README: all listed values are machine-learned estimates of what the stated method would give and should not be cited as calculations or measurements. Some random noise has been added.

With ML-predicted HSE06, the pair dissociation energy (energy needed to split the neutral pair into isolated neutral defects) for CdTe (F-43m) with the Au interstitial sitting right next to substitutional Sn on the Cd site is about 0.53 eV.
ML-predicted r2SCAN predicts the interface segregation energy (referenced to the dopant inside the semiconductor, negative if the best interface site attracts it) for Be on the Si sublattice at the interface that Si(001) forms with Gd (hcp) (remark: an idealized interface) to be -2.01 eV.
The ML-predicted HSE06 result for the pair stabilization energy (energy saved by combining two neutral defects into a neutral complex) of Ti substituting for Ca and one Al atom in an interstitial position in adjacent positions in the CaF2 lattice is 0.6 eV.
Result for Ir(001) deposited over C at a coverage of 0.55 ML on rutile-type RuO2(110) (remark: this method has passed no lab check, and failed one on pairs that react), ML-predicted r2SCAN+rVV10 level, relaxed separation energy per unit area: 2.25 J/m2.
Using ML-predicted HSE06, we find that the interstitial binding energy (relative to the existing neutral cluster and a distant neutral interstitial, positive if bound) for the defect in germanium made by adding Mn at an interstitial site to a cluster of four Mg substituted next to a vacancy is about 2.6 eV.
For the incremental interstitial binding energy of the vacancy-dopant cluster CV in Si (Fd-3m) with a single Au interstitial attached (remark: all defects neutral), ML-predicted HSE06 yields 5.9 eV.
